Estimates only: a machine-learned model predicted what each named method would give, and no value below is a calculation or measurement. Some random noise has been added.

The short answer is that the ML-predicted HSE06 E$_{bind}$ for neutral pair from neutral constituents (> 0 is attractive) for the (Br$_{Si}$ + Te$_{Si}$) complex in Si-I is about 1.9 eV.
In this work, the association energy (positive = bound) for neutral defects for C on O's site next to interstitial Cu in HfO2 (Pca21) at the ML-predicted HSE06 level is 4.1 eV.
Density functional theory with ML-predicted HSE06 puts the binding energy (neutral pair relative to its separate neutral parts, positive if bound) for substitutional Bi on the Se site and a single Mg atom replacing Mo on neighbouring sites in 1L MoSe2 at 0.9 eV.
ML-predicted r²SCAN | Mg on the Ge sublattice where VRh3 (relaxed from COD 1523066) meets Ge(001) (remark: an idealized interface) | interface segregation energy (lowest-energy interface site minus semiconductor bulk site) | about -2.2 eV
Next is Bi on Si's site next to Cu on Ge's site in zinc-blende SiGe (F-43m, an ordered alloy), where ML-predicted HSE06 puts the association energy (neutral defects, positive = bound) at 1.89 eV.
The ML-predicted HSE06 prediction for the binding energy (neutral defects, positive = bound) of a nearest-neighbor Pd(Al)–Mnᵢ pair in rhombohedral AlLaO₃ is about 3.0 eV.
Estimated relaxed interfacial work of separation for Rh(111) on rock salt-structured TiN(001) with 5.6 atoms/nm² of Cr trapped beneath the film (remark: not checked against measurements) (ML-predicted r²SCAN): 3.0 J/m^2.
In ML-predicted r²SCAN, the interface segregation energy (referenced to the dopant inside the semiconductor, negative if the best interface site attracts it) associated with N on the Si sublattice at an interface site in the Nb3Rh/Si(110) stack (remark: an idealized interface) is about -3.85 eV.
Applied to chromium in an interstitial position complexed with lithium in an interstitial position (Cr_i–Li_i) in hexagonal boron nitride, ML-predicted HSE06 gives the E_bind (neutral defects, > 0 is attractive) as 1.7 eV.
For a single Sb atom replacing Ge at the interface of Ge(001) with an overlayer of Sb (remark: an idealized interface), ML-predicted r²SCAN gives the segregation energy per dopant atom as -0.4 eV.
For reference, the ML-predicted r²SCAN relaxed work of adhesion for a layer of Ta(110) on a substrate of wurtzite-structured BeO(11-20) with 8.2 atoms/nm² of O sandwiched between them (remark: not checked against measurements) is about 0.83 J/m^2.
Note on Li(110) on ζ-Fe2N-structured Mo2C(111) with 4.1 H atoms per square nanometre between them (remark: this method has passed no lab check, and failed one on pairs that react): relaxed work of separation with ML-predicted r²SCAN+rVV10 is about 2.4 J/m^2.
